{"compound": "Al₂C(1 1 1) surface", "space_group": "Pmma", "method": "ML-r²SCAN", "surface energy [J m⁻²]": 1.40}
{"compound": "LaInO₃/Ba₀.₅Sr₀.₅Hf₀.₂₅Sn₀.₇₅O₃ heterojunction, pseudomorphic on PrScO₃(001)", "method": "an ML model of a dielectric-dependent hybrid + SOC", "remark": "this method failed a lab check", "valence band offset (LaInO₃ relative to Ba₀.₅Sr₀.₅Hf₀.₂₅Sn₀.₇₅O₃) [eV]": 0.85}
{"compound": "amorphous Si₀.₆₁B₀.₂₉Zr₀.₁O₁.₅₆N₀.₁₉", "method": "ML-r2SCAN+rVV10", "remark": "a learned potential made the glass", "Young modulus [GPa]": 65}
{"compound": "ScYbRhO", "space_group": "P4mm", "method": "ML-r²SCAN", "G-modulus [GPa]": 60}
{"compound": "Zr2Sc12In3N7", "space_group": "P63/mmc", "system": "(10-10) surface", "method": "ML-r²SCAN", "electron work function [eV]": 3.36}
{"compound": "CoSnS₂", "space_group": "Ibam", "method": "ML-HSEsol", "remark": "without LO-TO splitting", "top zone-centre optical mode [cm⁻¹]": 375}
{"compound": "Be₄ON₂", "space_group": "R3m", "method": "ML-r2SCAN+rVV10", "hole effective mass [m_e]": 1.15}
{"compound": "ML SnSe₂ supported on NiAl(110)", "method": "ML-r2SCAN+rVV10", "work of separation without relaxation [J m⁻²]": 4.49}
{"compound": "amorphous PbO-doped SiO₂ (19 mol% PbO)", "method": "ML-r2SCAN+rVV10", "remark": "a learned potential made the glass", "ΔEf [eV per atom]": -2.75}
{"compound": "AgGeF₅(1 0 0) surface", "space_group": "C2/c", "method": "ML-r²SCAN", "ionization energy [eV]": 7.15}
{"compound": "BSbO₄(3 1 0) surface", "space_group": "C222₁", "system": "from the bulk band edges", "method": "ML-r²SCAN", "ionization energy [eV]": 8.66}
{"compound": "Sb", "space_group": "R-3m", "system": "dilute Ge solute", "method": "ML-r2SCAN+rVV10", "solution energy relative to the elemental solute [eV]": 0.27}